Surrogate-model predictions

ML-predicted HSE06 predicts that a complex of lithium replacing a zirconium atom and a tungsten atom occupying a hafnium site in Hf0.5Zr0.5O2 in hafnia's polar orthorhombic form, with Hf and Zr in alternate (001) planes has a fixed-charge binding energy for Li_Zr(-3) + W_Hf(-3) → Li_Zr–W_Hf(-6) of -1 eV.
ML-HSE06 gives a Cd_Ga substitution paired with Zn substituting for In in CuAu-I ordered InGaAs2 (P-4m2) (an ordered alloy) a binding energy for all-neutral constituents of 0.04 eV.
estimated HSE06 predicts that Ga on P's site next to Ti on In's site in ZB InP (remark: shallow levels aren't counted) has a transition level above valence band (+2/+1) of 0.15 eV.
ML-predicted HSE06 predicts that a complex of P substituting for O and Sr substituting for Hf in polar orthorhombic HfO2 has a pair binding energy (P_O(-1) + Sr_Hf(-2) → P_O–Sr_Hf(-3)) of -0.35 eV.